Output of a DFT surrogate for real and hypothetical materials (not calculations):

a-HfSiO₄ with a largely disordered Ba₃Nb overlayer, with 7 O/nm² at the interface by ML-DFT-r2SCAN (remark: a learned potential made the glass; this method failed a lab check) -> effective gate work function φm,eff 3.5 eV
Ba₅Ca₂N₂ (C2/m) by ML-r2SCAN+rVV10 -> formation energy -0.4 eV per atom
CuZn(110)/HfSi(111) (FeB structure) interface by ML-r2SCAN+rVV10 (remark: this method failed a lab check) -> ideal work of separation (W_sep) 2.7 J m⁻²
In0.1875Al0.6875Ga0.125P/Ge0.9375Sn0.0625 on Si(110) by ML-HSE06+SOC (remark: this method failed a lab check) -> barrier height for holes going from In₀.₁₈₇₅Al₀.₆₈₇₅Ga₀.₁₂₅P to Ge₀.₉₃₇₅Sn₀.₀₆₂₅ -1.7 eV
a-Ni₀.₄₂Zr₀.₃₈Al₀.₂ by ML-DFT-r2SCAN (remark: a learned potential made the glass) -> formation energy -0.4 eV per atom
AgTi2(VO4)3 (R-3c) by ML-DFT-r2SCAN (remark: without LO-TO splitting) -> highest Γ-point phonon frequency 1014 cm⁻¹
Na2Eu3AgSb3 (P63/mmc), (0001) surface by an ML model of the study of adsorption in HSE06 (starting from r2SCAN's structures) -> NH₃ adsorption energy (HSE06) -0.5 eV
LaPN₃ (P1) by ML-DFT-r2SCAN -> optical dielectric constant calculated with r2SCAN 5.8
NbCrCoNi8Rh (Fmm2) by ML-DFT-r2SCAN -> modulus of elasticity in shear 94 GPa
(001) La₂AlSe₅ surface (Pmc2₁) by ML-r2SCAN+rVV10 -> surface energy γ 0.7 J m⁻²
amorphous Al67Nb33 oxide by ML-r2SCAN+rVV10 (remark: a learned potential made the glass) -> E 127 GPa
monolayer BiOCl on TiN(100) by ML-r2SCAN+rVV10 -> ideal work of separation (unrelaxed) 0.6 J m⁻²